Compound  Symmetry  Functional  Resistivity times mean free path along worst axis [×10⁻¹⁶ Ω m²]
YAg2Sn2  #129  ML-DFT (r2SCAN)  42.9
Pd4In3  P63/m  ML-DFT (r2SCAN)  17.1